Output of a DFT surrogate for known or invented materials (not simulated directly)

Calculations on HfMg3Ni3B4O16 [Cm] with ML-r2SCAN yield a ΔH_f of -2.31 eV per atom.
Calculations on manganese beryllium arsenide (MnBeAs2) [Pmc2_1] with ML-r2SCAN yield a plasma frequency of 2.04 eV.
With ML-r2SCAN, we obtain for Sr6HfTa3Rh2O15 [I4mm] a plasma frequency of 2.36 eV.
With ML-HSE06 + spin-orbit coupling, we obtain for the In0.0625Al0.625Ga0.3125N/Al0.875In0.125N interface, (10−10) orientation, at the in-plane lattice constant of GaN (remark: this method failed a lab check) a CBO (In0.125Al0.875N − In0.0625Al0.625Ga0.3125N) of 0.07 eV.
With ML-r2SCAN, we obtain for a crystalline NbZrN2 gate electrode on a-Al2O3, with 7 interfacial O atoms per nm² (remark: a learned potential made the glass; this method failed a lab check) a Φ_m,eff of 5.21 eV.
Calculations on MgNbO3 [R3c] with ML-r2SCAN yield an incompressibility of 185 GPa.
With ML-r2SCAN, we obtain for non-crystalline SiSrOxNy (Si:Sr = 91:9, O:N = 86:14) (remark: a learned potential made the glass) a form. energy of -2.64 eV per atom.
Calculations on C12H15N3S [P-1] with ML-r²SCAN+rVV10 yield an electron band mass of 5.2 m₀.
With ML-r²SCAN+rVV10, we obtain for non-crystalline HfLaZrOxNy (Hf:La:Zr = 47:38:15, O:N = 66:34) (remark: a learned potential made the glass) an energy of formation from the elements of -3.00 eV per atom.
Calculations on the tantalum digermanide–N-terminated diamond(110) interface with ML-r2SCAN yield an interfacial energy of 5.07 J m-2.
Calculations on an As2H(11-1) slab [C2/m] with ML-r²SCAN+rVV10 yield a surface energy σ of 0.22 J m-2.
With ML-r²SCAN+rVV10 with HSE06 band edges, we obtain for Cmcm indium phosphate (001) deposited on Cmcm tantalum(V) nitride (110) a VBO (InPO4 − Ta3N5) of -1.25 eV.
Calculations on the (11-20) facet of Ni-Rh-Zn-Al compound Ni4RhZnAl4 [R3m] with an ML model of the study of adsorption in HSE06 (starting from r²SCAN's structures) yield an adsorption energy E_ads of H at the HSE06 level of -0.49 eV.
Calculations on a H_{i} center in CaTiSiO5 [C2/c] (in the growth environment that most promotes this defect) with ML-r²SCAN with HSE06 band edges (remark: further charges may be stable) yield a defect formation enthalpy with the Fermi energy at midgap of -0.24 eV.
With ML-r²SCAN+rVV10, we obtain for CdC4P2H4Cl2 [C2/m] (remark: without LO-TO splitting) a maximum zone-center phonon frequency (no LO-TO splitting) of 2946 1/cm.
Calculations on a Va_{Cu}^{0} center in Cu3SbS4 [I-42m] (Cu-rich) with ML-r2SCAN yield an energy of formation of 0.66 eV.